{"formula": "junction between Ge and Zn0.875Hg0.125Se (substrate: Ge(110))", "xc": "ML-HSE06 with spin–orbit coupling", "remark": "this method failed a lab check", "hole barrier from the first layer into the second [eV]": 1.28}
{"formula": "melt-quenched amorphous Ta0.4W0.26Ti0.22La0.12O2.4", "xc": "ML-r2SCAN with HSE06's shift", "remark": "a learned potential made the glass; this method failed a lab check", "estimated Tauc gap [eV]": 4.20}
{"formula": "YS on AlP(001)", "xc": "ML-r2SCAN with HSE06 band edges", "remark": "this method failed a lab check", "electron barrier [eV]": 0.72}
{"formula": "melt-quenched amorphous Zr0.71Ta0.19Nb0.1O2.145", "xc": "ML-r2SCAN+rVV10", "remark": "a learned potential made the glass", "density [g/cm³]": 5.99}
{"formula": "Ti21Fe3Co12Si7Ni16", "sg": "R3m", "xc": "ML-r2SCAN", "plasma frequency [eV]": 1.67}
{"formula": "film of face-centered cubic Al(100) on monoclinic ZrO2(110)", "xc": "ML-r2SCAN+rVV10", "remark": "this method failed a lab check", "work of separation [J/m²]": 1.16}
{"formula": "Cd3ZnS4", "sg": "P-43m", "case": "(100)-oriented surface, from the bulk band edges", "xc": "ML-HSE06", "ionization potential [eV]": 6.16}
{"formula": "CrTa11N12", "sg": "R32", "case": "(01-12) surface", "xc": "ML-PBEsol", "work function [eV]": 4.50}